Values estimated by a neural network for materials that may not exist (not calculations):

compound  space group  case  method  remark  result
orthorhombic GaSc3Te6  Cmc2_1, no. 36  -  ML-r²SCAN+rVV10  -  energy separation to the next conduction band 0.07 eV
monoclinic Bi2Cd  C2/m, no. 12  -  ML-r²SCAN+rVV10  -  bare conduction-electron plasma energy Ep 6.49 eV
tetragonal Hf3YZn2  P4/mmm, no. 123  -  ML-r²SCAN  -  ΘD 268 K
trigonal O14P2Sn3TeZn3  P321, no. 150  -  ML-r²SCAN+U and HSE06  -  frequency of the strongest IR mode 951 cm^-1
trigonal Ga2Pd2YZn  P-3m1, no. 164  -  ML-r²SCAN  -  reflectance at 650 nm 71.1 %
tetragonal Fe4SbSi  P4/mmm, no. 123  -  ML-r²SCAN  -  absorption cross section per unit volume of a small sphere in water from 400 to 700 nm 15.1 μm²/μm³
CuFe3O12  R3c  -  ML-r²SCAN  -  F_vib including zero-point energy at 600 K -64 meV/atom
monoclinic CuO14P4Sc2  P2_1/c, no. 14  -  ML-r²SCAN+U  -  electron DOS mass mde 14.5 m_e
monoclinic Ca2Ge3O8  C2/m, no. 12  N_Ge, optimal growth conditions for forming the defect  ML-r²SCAN with HSE06 band edges  further charges may be stable  defect formation energy ΔHD,q (q = +1, EF = EV) 3.53 eV
monoclinic B2KO6Sb  Cc, no. 9  -  ML-r²SCAN  -  F_vib including zero-point energy at 1000 K -152 meV/atom
trigonal Ga3Pt5Y  P-3m1, no. 164  -  ML-r²SCAN  -  imaginary part of the dielectric constant due to interband transitions at 5 eV 7.38
tetragonal Ir2Ni  I4/mmm, no. 139  -  ML-r²SCAN  -  absorption cross section per unit volume of a small sphere in water from 700 to 1350 nm 1.84 μm²/μm³
trigonal Al2Ga5Pt3Ru9  P3m1, no. 156  -  ML-r²SCAN  -  imaginary part of the dielectric constant due to interband transitions at 1.5 eV 26.3
tetragonal Ga4MgPd3Sr2  P-4m2, no. 115  -  ML-r²SCAN  -  imaginary part of the dielectric constant due to interband transitions at 0.5 eV 90
orthorhombic Al4In2Nb3Ta3  Fmmm, no. 69  -  ML-r²SCAN  -  real permittivity ε′ at 633 nm 2.8
MgMnZrO4  P2/c  -  ML-r²SCAN+U  -  net magnetization 0.000 T
monoclinic CuS2Se2  C2/c, no. 15  -  ML-r²SCAN+rVV10  -  minimum plasma energy ħω_p 1.12 eV
monoclinic AsH5O16Rb4Se3  P2_1, no. 4  -  ML-r²SCAN  -  energy separation to the next conduction band 0.74 eV
monoclinic IO4Se2Sm  Cm, no. 8  -  ML-r²SCAN  -  m*_pol (electron) 2.45 m_e
monoclinic AgCa2Zn2  C2/c, no. 15  -  ML-r²SCAN  -  DOS at the Fermi level 0.593 per eV per atom
cubic AuPd4Y  F-43m, no. 216  -  ML-r²SCAN  -  imaginary part of the dielectric constant due to interband transitions at 1.25 eV 28.6
Zn2NbSn  P4/mmm  -  ML-r²SCAN  -  visible transmittance T_vis at a film thickness of 10 nm 27.1 %
hexagonal Ba2Mg3Sn  P6_322, no. 182  -  ML-r²SCAN  -  imaginary part of the dielectric constant due to interband transitions at 1.25 eV 24.4
monoclinic CsP2Ta  C2/c, no. 15  -  ML-r²SCAN  -  hole eff. mass (c direction) 0.43 m_e